These notes report only estimates from a machine-learned model of what the named methods would give, not calculations or measurements. Some random noise has been added.

The ML-predicted DFT (r2SCAN) functional places the work of separation after relaxation for an overlayer of NiAl(110) on LaScO₃(100) with 3.3e14 atoms/cm² of S at the buried interface (remark: not checked against measurements) at 1.0 J m⁻².
What does ML-predicted DFT (r2SCAN) give for the relaxed work of adhesion of W₂C(111) coated with RuAl(110), with 6.8e14 atoms/cm² of N at the boundary (remark: not checked against measurements)? 2.4 J m⁻².
With exchange and correlation described by ML-predicted r2SCAN+rVV10, the work of separation after relaxation for the Ru(0001)/PbO(001) stack with N at a dose of 3.2e14 cm^-2 between the layers (remark: this method failed a lab check: a work of adhesion's change between two substrates) is 0.8 J m⁻².
The ML-predicted DFT (r2SCAN) data give the work of separation (relaxed separated slabs minus the joined interface, per unit area, with the impurity on its preferred side) for the TiN(001)/Ta₃N₅(110) stack with Cl at an areal density of 11.6 nm^-2 between the layers (remark: not checked against measurements) as 0.5 J m⁻².
Q: What is the ML-predicted DFT (r2SCAN) relaxed separation work (lower of the values for leaving the impurity on the film or on the substrate) for an interface holding O at a dose of 1.1e15 cm^-2 between Cu(111) and Ni₂Si(210) (remark: not checked against measurements)? A: 0.8 J m⁻².
The table lists the ML-predicted DFT (r2SCAN) work of separation after relaxation for Ni(111)/N-terminated Ta₂N(112̄1) with N impurities at 2.9e14 cm⁻² between film and substrate (remark: not checked against measurements) as 2.29 J m⁻².
Within the ML-predicted r2SCAN+rVV10 approximation, the relaxed work of separation for the TiAl(101)/Hf-terminated SrHfO₃(101) interface with 9.8e14 Cr atoms per square centimetre (remark: this method failed a lab check: a work of adhesion's change between two substrates) takes the value 1.91 J m⁻².
In the ML-predicted r2SCAN+rVV10 description of Cu(111) on baddeleyite-structured HfO₂(1̄11) with Cr at a coverage of 0.38 ML where the two meet (remark: this method failed a lab check: a work of adhesion's change between two substrates), the relaxed work of separation is about 1.6 J m⁻².
The predicted interfacial work of separation (both surfaces relaxed, impurity retained by the one that binds it more strongly) for the Sn(100)/Hf-terminated SrHfO₃(101) interface after the addition of H impurities at 6.0e14 cm⁻² (remark: not checked against measurements), using ML-predicted DFT (r2SCAN), is 0.37 J m⁻².
For the interface between Ni(001) and zinc blende-structured SiC(110) containing 0.78 ML of B (remark: this method failed its lab check), ML-predicted r2SCAN+rVV10 gives the relaxed work of separation (cost per unit area of detaching the film, with the impurity on the more favourable face) as 3.5 J m⁻².
In this work, the interfacial work of separation for Co(0001)/ZrSiO₄(100) with 0.40 ML of Mg between film and substrate (remark: this method failed a lab check: a work of adhesion's change between two substrates) at the ML-predicted r2SCAN+rVV10 level is 1.12 J m⁻².
For the relaxed work of separation (cost per unit area of detaching the film, with the impurity on the more favourable face) of Sr₂TiO₄(001) coated with Rh(111), with 6.7 B atoms per square nanometre at the boundary (remark: not checked against measurements), ML-predicted DFT (r2SCAN) yields about 2.63 J m⁻².
For the TiAl(101)/baddeleyite-structured HfO₂(111) boundary decorated with Mn at an areal density of 11.3 nm^-2 (remark: not checked against measurements), the relaxed work of separation (impurity left on the energetically preferred surface) at the ML-predicted DFT (r2SCAN) level of theory is about 1.9 J m⁻².
The ML-predicted r2SCAN+rVV10 prediction for the relaxed separation work (lower of the values for leaving the impurity on the film or on the substrate) of the TiAl(101)/Ti-terminated Ti₅Si₃(101̄1) interface after the addition of O at 13.1 atoms per nm² (remark: this method has passed no lab check, and failed one on pairs that react) is 2.7 J m⁻².
The ML-predicted r2SCAN+rVV10 data give the work of separation (relaxed separated slabs minus the joined interface, per unit area, with the impurity on its preferred side) for a film of Pd(001) on CdF₂(111) with an amount of H equivalent to 0.20 ML at the interface (remark: this method failed a lab check: a work of adhesion's change between two substrates) as 0.91 J m⁻².
For Ba(110) on MgSiN₂(100) with 7.3e14 B atoms per square centimetre between them (remark: this method failed its lab check), the impurity-modified work of separation at the ML-predicted r2SCAN+rVV10 level of theory is 1.67 J m⁻².
